Surrogate-model predictions

Compound; Symmetry; Case; Functional; Remark; Result
sinoite (Si2N2O); -; nitrogen–tin complex (N_O–Sn_Si); ML-estimated HSE; shallow levels aren't counted; transition level above valence band (+2/0) 0.45 eV
theta-Al2O3; -; carbon–sodium complex (C_i–Na_i); ML-HSE; -; binding energy (positive if they attract) (C_i(+2) + Na_i(+1) → C_i–Na_i(+3)) -0.83 eV
MgO; Fm-3m; hafnium–lithium complex (Hf_Mg–Li_Mg); ML-estimated HSE; shallow levels aren't counted; transition level above valence band (0/-1) 6.17 eV
hafnon (HfSiO4); -; tellurium–nitrogen complex (Te_O–N_i); ML-predicted HSE; shallow levels aren't counted; transition level above valence band (+1/0) 3.15 eV
wurtzite ZnO; -; silver–hafnium complex (Ag_Zn–Hf_Zn); surrogate HSE; -; binding energy (positive if they attract) (Fermi level at the conduction band's bottom) 1.06 eV
2H-AlN; -; lanthanum–lithium complex (La_Al–Li_Al); ML-HSE; shallow levels aren't counted; transition level above valence band (+1/0) 1.08 eV
h-BN; P63/mmc; Mg on B's site next to interstitial Cu; ML-predicted HSE; shallow levels aren't counted; transition level above valence band (+1/0) 1.87 eV
ZB GaAs; -; rhenium–tellurium complex (Re_Ga–Te_As); ML-HSE; -; binding energy (positive if they attract) (between neutral defects) 0.73 eV
β-Ga2O3; -; selenium–silicon complex (Se_O–Si_Ga); estimated HSE; shallow levels aren't counted; transition level above valence band (+6/+5) 0.05 eV
InGaZnO4; P2/m; pair made of a Ga vacancy and a B atom occupying a Zn lattice site, modeled as an ordered alloy; ML-predicted HSE; shallow levels aren't counted; transition level above valence band (+2/+1) 0.04 eV
C; Fd-3m; Cl on C's site next to interstitial Na; ML-estimated HSE; shallow levels aren't counted; transition level below conduction band (+1/0) 2.21 eV
zinc-blende SiC; -; boron–beryllium complex (B_Si–Be_Si); ML-estimated HSE; shallow levels aren't counted; transition level above valence band (-1/-2) 1.18 eV
ceria (CeO2); -; Fe on Ce's site next to Sn on Ce's site; estimated HSE; -; binding energy (positive if they attract) (between neutral defects) 0.24 eV
SnO; P4/nmm; W migration by the interstitial mechanism, tetragonal, charge +2; ML-predicted r²SCAN; -; migration barrier 1.07 eV
GeO2; P42/mnm; Cr migration by the interstitial mechanism, rutile, charge +2; estimated r²SCAN; -; migration barrier 0.9 eV
m-ZrO2; -; cadmium–silicon complex (Cd_Zr–Si_Zr); estimated HSE; shallow levels aren't counted; transition level below conduction band (-2/-3) 0.08 eV